# Properties predicted by machine learning

| crystal | symmetry | case | theory | result |
|---|---|---|---|---|
| ReIrAl3 | P3m1 | - | ML-DFT-r2SCAN | formation energy per atom -0.56 eV per atom |
| Ta3TiC4 | Pm-3m | Ti–Ta antisite pair, charge: 0 | ML-DFT-r2SCAN | site-exchange energy for two neighboring atoms -0.12 eV |
| CsBC2O6(1 0 2) | I-42d | - | ML-RPBE | E_ads(N) from RPBE 2.60 eV |
| Ti12O25 | Cm | - | ML-DFT-r2SCAN | bulk modulus 186 GPa |